ML-r2SCAN meta-GGA gives Tc in Al at 450 K a free energy of segregation to grain boundaries of -0.3 eV.
ML-RPBE gives a (100) slab of cubic LuTh₃P₄ (lutetium thorium phosphide) [Pm3̄m] an adsorption energy of H by RPBE of 0.3 eV.
ML-r2SCAN meta-GGA predicts that orthorhombic B4 Mo1 Te1(112) surface [Pmmn] has a work function of 4.7 eV.
ML-r2SCAN+rVV10 with HSE06 band edges gives the R3m InGaZnO₄(112̄0)/Pbam Bi₂Al₄O₉(010) heterojunction a valence offset (film less substrate) of 0.0 eV.
ML-DD-r2SCANH with spin-orbit coupling gives tetragonal Ca3 Ge1 O5 [I4/mcm] a predicted band gap of 6.2 eV.
ML-r2SCAN meta-GGA predicts that a (100) slab of tetragonal SmVSi (samarium vanadium silicide) [P4/nmm] has a work function of 3.5 eV.
ML-r2SCAN meta-GGA predicts that a (111) slab of cubic ZrIn₃ intermetallic [Pm3̄m] has a surface energy of 0.5 J/m2.
ML-r2SCAN meta-GGA predicts that the (001) surface of Nd5AsS5 [C2/m] has a work function of 3.4 eV.